{"compound": "Sr₂BiRuO₆", "space_group": "C2/m", "method": "ML-r²SCAN+rVV10", "remark": "without LO-TO splitting", "highest Γ-point phonon frequency [cm-1]": 683}
{"compound": "Ac₂Ti₃O₉", "space_group": "C2/m", "method": "ML-r²SCANh", "remark": "without LO-TO splitting", "highest Γ-point phonon frequency [cm-1]": 831}